At the ML-r²SCAN+rVV10 level, amorphous Y0.2P0.08Te0.26Se0.46 (remark: a learned potential made the glass) shows an elastic modulus (E) of 26.2 GPa.
At the ML-DFT (r2SCAN) level, Sc3Co2Ge (P4/mmm) shows a shear modulus of 63 GPa.
At the ML-DFT (r2SCAN) level, Ca9Ti2Al10O28 (Cc) shows an isotope-pure κ_ph at room temperature, averaged over directions (BTE, r2SCAN) of 2.77 W/mK.
At the ML-r²SCAN+rVV10 with HSE06 band edges level, platinum incorporated on the nitrogen sublattice in C6H4N2S3 (Cc) (remark: further charges may be stable) shows an ε(0/+) − E_v of 0.64 eV.
According to ML-DFT (r2SCAN), Au3Ga3Al (I4mm) has a formation energy of -0.21 eV per atom.
At the ML model of a dielectric-dependent hybrid with spin–orbit coupling level, the interface of CaSnxTi1−xO3 (x = 0.5) with NaSbO3, coherently strained to (001)-oriented Ba0.5Sr0.5TiO3 (remark: this method failed a lab check) shows a conduction-band offset (NaSbO3 minus CaSn0.5Ti0.5O3) of -2.51 eV.
At the ML-DFT (r2SCAN) level, Ca2GaSn6S9 (Cm) (remark: without LO-TO splitting) shows a highest optical phonon frequency at Γ of 303 1/cm.
At the ML-DFT (r2SCAN) level, a (0 0 1) slab of ordered In0.5Ga0.5Sb (P-4m2) shows a surface energy σ of 0.57 J/m2.